Surrogate-model predictions

When substitutional Zr on the Si site in the first coordination shell of the Be interstitial in α-quartz SiO2 is calculated with ML-predicted HSE06, the binding energy for all-neutral constituents is 0.65 eV.